Learned estimates of DFT results:

formula & functional & remark & Young's modulus [GPa] \\
\hline
amorphous Ca58Co42 oxide & ML-r2SCAN+rVV10 & a learned potential made the glass & 73 \\
a-Fe-B-Hf (36 at.% B and 7 at.% Hf, balance Fe) & ML-DFT-r2SCAN & a learned potential made the glass; the modulus is about 15% above a fully relaxed glass's & 206 \\
amorphous In46Sn34Ga14Al6 oxide & ML-r2SCAN+rVV10 & a learned potential made the glass & 118 \\
non-crystalline Zr-Al-Sr-Ba-O (cation ratio Zr:Al:Sr:Ba = 36:29:26:9) & ML-r2SCAN+rVV10 & a learned potential made the glass & 87 \\
amorphous Si65Ca35 oxynitride with 45% N & ML-r2SCAN+rVV10 & a learned potential made the glass & 113 \\
non-crystalline Se-Sb-S (43 at.% Sb and 8 at.% S, balance Se) & ML-r2SCAN+rVV10 & a learned potential made the glass & 19.5 \\
amorphous Zr58Ta25Ti12Cu5 & ML-DFT-r2SCAN & a learned potential made the glass; the modulus is about 15% above a fully relaxed glass's & 74 \\
non-crystalline Si-Ti-B-O (cation ratio Si:Ti:B = 52:28:20) & ML-r2SCAN+rVV10 & a learned potential made the glass & 56 \\